ML estimates for possibly hypothetical materials (not simulated directly)

Crystal & Method & Remark & φ_Bp [eV] \\
\hline
Nb3Ir/AlGaN2(000-1) stack & ML-r2SCAN with HSE06 band edges & this method failed a lab check & 2.5 \\